Estimates for ideal, clean interfaces

1. orthorhombic SrHfO₃(010) covered by tetragonal InGaAs₂(100) [zincblende (110)]: surrogate r²SCAN+rVV10 separation work 0.74 J m⁻²
2. tetragonal NiF₂(110) covered by cubic CoSi₂(111): surrogate r²SCAN+rVV10 (remark: this method failed a lab check: work of separation) separation work 1 J m⁻²
3. R-3c Ni3C(11-23) on Pm-3m TmTl(110): surrogate r²SCAN+rVV10 separation work 3.35 J m⁻²
4. tetragonal Cu₂CdSiTe₄(001) covered by tetragonal ZrSiO₄(110): surrogate r²SCAN+rVV10 separation work 0.36 J m⁻²
5. Al(001)/Si-terminated CoSi(111): surrogate r²SCAN+rVV10 (remark: this method has passed no lab check, and failed one on pairs that react) ideal work of separation (W_sep) 3.08 J m⁻²
6. cubic TiIr₃(111) covered by hexagonal Nb₅N₆(0001): surrogate r²SCAN+rVV10 separation work 2.98 J m⁻²
7. orthorhombic MgB₄(100) covered by cubic YNi₂(111): surrogate r²SCAN+rVV10 (remark: this method failed a lab check: work of separation) separation work 3.2 J m⁻²
8. Pnma SrRuO3(100) on F-43m Li2AgSb(110): surrogate r²SCAN+rVV10 (remark: this method failed a lab check: work of separation) separation work 1.56 J m⁻²
9. monoclinic SrBi₂O₄(100) covered by tetragonal ZrO₂(100): surrogate r²SCAN+rVV10 separation work 0.88 J m⁻²
10. P-6m2 WC(10-10) on P63/mmc Pt2B(0001): surrogate r²SCAN+rVV10 separation work 3.91 J m⁻²
11. tetragonal BiOF(001) covered by tetragonal TiAl(001): surrogate r²SCAN+rVV10 (remark: this method failed a lab check: work of separation) separation work 2.46 J m⁻²
12. cubic PrPt₂(100) covered by cubic LaSn₃(100): surrogate r²SCAN+rVV10 separation work 2.57 J m⁻²
13. rhombohedral TeO₃(011̄2) covered by cubic Cs(110): surrogate r²SCAN+rVV10 (remark: this method failed a lab check: work of separation) separation work 2.55 J m⁻²
14. R-3m PdCoO2(0001) on C2/m Ni3Sn4(001): surrogate r²SCAN+rVV10 separation work 3.93 J m⁻²
15. R-3 Pd20Te7(01-12) on Cmcm ScGe(010): surrogate r²SCAN+rVV10 separation work 2.52 J m⁻²
16. Pm-3m NiAl(110) on P6/mmm LaZn5(10-10): surrogate r²SCAN+rVV10 separation work 2.31 J m⁻²
17. hexagonal NdGa₂(0001) covered by tetragonal NbIr(100): surrogate r²SCAN+rVV10 separation work 4.25 J m⁻²
18. cubic NdHg(110) covered by hexagonal LaCu₂(0001): surrogate r²SCAN+rVV10 separation work 2.19 J m⁻²
19. P63/mmc PdTe(10-10) on P-3m1 Mg3Sb2(10-11): surrogate r²SCAN+rVV10 (remark: this method failed a lab check: work of separation) separation work 0.58 J m⁻²
20. P6/mmm VB2(10-12) on P6/mmm YGa2(0001): surrogate r²SCAN+rVV10 separation work 3.18 J m⁻²
21. rhombohedral PdCoO₂(0001) covered by cubic Ca(111): surrogate r²SCAN+rVV10 separation work 5.23 J m⁻²
22. Pm-3m Mg3NF3(100) on P4mm BaTiO3(100): surrogate r²SCAN+rVV10 separation work 2.9 J m⁻²
23. cubic Ni(100) covered by tetragonal Gd₂BiO₂(101): surrogate r²SCAN+rVV10 separation work 2 J m⁻²
24. tetragonal Ba₃SiO₅(001) covered by orthorhombic ZrSi₂(010): surrogate r²SCAN+rVV10 (remark: this method failed a lab check: work of separation) separation work 1.33 J m⁻²